Values estimated by a neural network for known or invented materials.

Q: What does ML-r2SCAN give for Ni9LaSi2 [#141]?
A: The reflectance (λ = 450 nm) is 57.7 %.

Task: estimate the ML-r2SCAN result for Ni14Cu7Al4BeTe28 [#35].
Answer: reflectance (λ = 450 nm) 30.3 %

Q: What does ML-r2SCAN give for Ge3Bi3AlS8 [#166]?
A: The reflectance (λ = 450 nm) is 49.7 %.

Task: estimate the ML-r2SCAN result for Yb14CoAl [Amm2].
Answer: reflectance (λ = 450 nm) 60.5 %

Q: What does ML-r2SCAN give for Ag9In8Zn9Y9Ba [#63]?
A: The reflectance (λ = 450 nm) is 54.8 %.

Task: estimate the ML-r2SCAN result for VMoHf2Ge2 [#71].
Answer: reflectance (λ = 450 nm) 51.3 %

Task: estimate the ML-r2SCAN result for In3PtY3Si2 [#189].
Answer: reflectance (λ = 450 nm) 52.9 %

Task: estimate the ML-r2SCAN result for Ca3Sb2AsIr3 [#183].
Answer: reflectance (λ = 450 nm) 42.6 %